Machine-learning estimates, not calculations

The nearest-neighbour pair of a vacant O site and an extra Fe atom between lattice sites in ferroelectric orthorhombic HfO2 was studied in ML-estimated HSE06 (remark: shallow levels aren't counted), where its ε(-2/-4) referenced to the valence band edge equals 5.65 eV.

A complex of Sn substituting for Si and Mg at a site normally held by Si at nearest-neighbour separation in 4H-SiC was studied in ML-estimated HSE06 (remark: shallow levels aren't counted), where its transition level for 0/-1 relative to the VBM equals 0.71 eV.

Within ML-predicted HSE06, Nb on the Ga sublattice as a nearest neighbour of Li substituting for Ga in wurtzite GaN (space group P63mc) (remark: shallow levels aren't counted) is found to have a +1/0 level relative to the VBM of 0.36 eV.

Within ML-estimated HSE06, the Sc_Zr-Na_i pair in monoclinic ZrO2 (remark: shallow levels aren't counted) is found to have a E(+1/0) − E_VBM of 0.4 eV.